ML-r²SCAN+rVV10 gives the trigonal CaMg2Bi2 (0001)/trigonal PtSe2 (0001) interface, lattice match 2 (remark: this method failed a lab check) a work of separation of 0.54 J/m².